ML-r2SCAN+rVV10 with HSE06 band edges predicts that α-silicon nitride-structured Si3N4(0001) with a Re(0001) overlayer has an n-type Schottky barrier of 3.95 eV. ML-r2SCAN+rVV10 with HSE06 band edges gives Li2O(110) with a Ni(001) overlayer an n-type Schottky barrier of 3.47 eV. ML-r2SCAN+rVV10 with HSE06 band edges gives CuZn(110) on SiO2(001) (α-cristobalite structure) an n-type Schottky barrier of 3.36 eV. ML-r2SCAN+rVV10 with HSE06 band edges predicts that WO3(−101) with a Na(110) overlayer has an n-type Schottky barrier of -0.13 eV. ML-r2SCAN+rVV10 with HSE06 band edges predicts that NiAl(110) on SrO-ended SrTiO3(001) (cubic perovskite structure) has an n-type Schottky barrier of 0.30 eV. ML-r2SCAN+rVV10 with HSE06 band edges gives Li(110) on ZrSiO4(100) (zircon structure) an n-type Schottky barrier of 1.06 eV. ML-r2SCAN+rVV10 with HSE06 band edges predicts that NaCl(001) with a Ta(110) overlayer has an n-type Schottky barrier of 2.13 eV. ML-r2SCAN+rVV10 with HSE06 band edges predicts that ScPO4(100) with a CuZn(110) overlayer has an n-type Schottky barrier of 2.04 eV. ML-r2SCAN+rVV10 with HSE06 band edges predicts that BaSO4(001) with a CuPd(110) overlayer has an n-type Schottky barrier of 4.41 eV. ML-r2SCAN+rVV10 with HSE06 band edges gives Si-terminated La2SiO5(010) with a Ni(111) overlayer an n-type Schottky barrier of 2.36 eV. ML-r2SCAN+rVV10 with HSE06 band edges predicts that Li2SiO3(100) with an Ir(111) overlayer has an n-type Schottky barrier of 4.31 eV. ML-r2SCAN+rVV10 with HSE06 band edges gives Ti-terminated CaTiO3(010) with a CuPd(110) overlayer an n-type Schottky barrier of 0.72 eV. ML-r2SCAN+rVV10 with HSE06 band edges gives LiYF4(112) with an Ir(001) overlayer an n-type Schottky barrier of 4.86 eV. ML-r2SCAN+rVV10 with HSE06 band edges gives β-silicon nitride-structured Si3N4(0001) with a Cu(111) overlayer an n-type Schottky barrier of 3.81 eV. ML-r2SCAN+rVV10 with HSE06 band edges gives Sn-terminated SrSnO3(010) with a Ru(0001) overlayer an n-type Schottky barrier of 0.97 eV. ML-r2SCAN+rVV10 with HSE06 band edges predicts that PbF2(111) with a Sn(100) overlayer has an n-type Schottky barrier of 2.12 eV. ML-r2SCAN+rVV10 with HSE06 band edges predicts that YOF(0001) with a NiAl(110) overlayer has an n-type Schottky barrier of 2.77 eV. ML-r2SCAN+rVV10 with HSE06 band edges gives LaPO4(010) with a NiAl(110) overlayer an n-type Schottky barrier of 3.36 eV. ML-r2SCAN+rVV10 with HSE06 band edges gives Zr(0001) on Mg-ended KMgF3(001) (cubic perovskite structure) an n-type Schottky barrier of 3.18 eV. ML-r2SCAN+rVV10 with HSE06 band edges gives SnO2-terminated BaSnO3(001) with a Ga(010) overlayer an n-type Schottky barrier of -0.29 eV. ML-r2SCAN+rVV10 with HSE06 band edges gives baddeleyite-structured ZrO2(−111) with a Cu(111) overlayer an n-type Schottky barrier of 1.55 eV. ML-r2SCAN+rVV10 with HSE06 band edges predicts that 4H-structured SiC(10−10) with an Y(0001) overlayer has an n-type Schottky barrier of 1.69 eV. ML-r2SCAN+rVV10 with HSE06 band edges predicts that YPO4(100) with an Ag(111) overlayer has an n-type Schottky barrier of 3.57 eV. ML-r2SCAN+rVV10 with HSE06 band edges gives Re(0001) on HfSiO4(101) (zircon structure) an n-type Schottky barrier of 3.54 eV.